Machine-learning estimates, not calculations

## rutile germanium oxide in P4₂/mnm, interstitial Mn (Mnᵢ) diffusion, neutral
surrogate r2SCAN meta-GGA results
migration barrier: 0.38 eV

## 4H-silicon carbide, vacancy on the C sublattice paired with a Ni interstitial
estimated HSE06 hybrid DFT results
binding energy (positive if they attract) (v_C(+2) + Ni_i(0) → v_C–Ni_i(+2)): 1.4 eV

## zircon-type hafnium orthosilicate, substitutional Y on the Hf site paired with a vanadium interstitial
estimated HSE06 hybrid DFT results
remark: shallow levels aren't counted
transition level above valence band (-1/-2): 6.33 eV

## antiferrodistortive strontium titanium oxide, substitutional Ca on the Sr site paired with substitutional Sc on the Sr site
estimated HSE06 hybrid DFT results
binding energy (positive if they attract) (Ca_Sr(0) + Sc_Sr(+1) → Ca_Sr–Sc_Sr(+1)): -0.12 eV

## anatase titania in I4₁/amd, substitutional Li on the Ti site paired with a N interstitial
surrogate HSE06 hybrid DFT results
remark: shallow levels aren't counted
transition level above valence band (-2/-3): 2.86 eV

## IGZO (InGaZnO₄) in P2/m, substitutional Ag on the In site paired with a vacancy on the O sublattice, an ordered alloy
estimated HSE06 hybrid DFT results
binding energy (positive if they attract) (between neutral defects): 4.84 eV

## silicon (Si), lattice vacancy paired with a vanadium interstitial
ML-predicted HSE06 hybrid DFT results
remark: shallow levels aren't counted
transition level above valence band (0/-1): 0.76 eV

## C-type yttrium(III) oxide, substitutional Ca on the Y site paired with substitutional S on the O site
ML-predicted HSE06 hybrid DFT results
remark: shallow levels aren't counted
transition level above valence band (+3/+1): 1.39 eV

## sphalerite (zinc(II) sulfide), N interstitial paired with interstitial S
surrogate HSE06 hybrid DFT results
binding energy (positive if they attract) (between neutral defects): 0.95 eV

## rock salt zirconium mononitride in Fm-3m, V(N)-mediated As(N) diffusion
ML-predicted r2SCAN meta-GGA results
migration barrier: 3.67 eV

## alpha-aluminium oxide, substitutional In on the Al site paired with a Na interstitial
ML-predicted HSE06 hybrid DFT results
binding energy (positive if they attract) (In_Al(0) + Na_i(+1) → In_Al–Na_i(+1)): 0.09 eV

## bixbyite scandium(III) oxide in Ia-3, interstitial Ge (Geᵢ) diffusion, +4 charge state
ML-HSE06 hybrid DFT results
migration barrier: 2.07 eV

## BAs in F-43m, Nb migration by the vacancy mechanism, zinc-blende, on B's site, paired with a vacancy of B, charge -1
ML-estimated r2SCAN meta-GGA results
migration barrier: 3.9 eV

## c-boron nitride, substitutional Ga on the N site paired with substitutional Zr on the B site
ML-estimated HSE06 hybrid DFT results
remark: shallow levels aren't counted
transition level above valence band (0/-1): 3.42 eV

## zinc-blende GaAs in F-43m, B on Ga's site next to Ge on Ga's site
estimated HSE06 hybrid DFT results
binding energy (positive if they attract) (Fermi level at the valence band's top): -0.03 eV

## gallium antimonide (GaSb), Ga antisite on the Sb site paired with substitutional Mg on the Ga site
ML-predicted HSE06 hybrid DFT results
remark: shallow levels aren't counted
transition level above valence band (-1/-2): 0.56 eV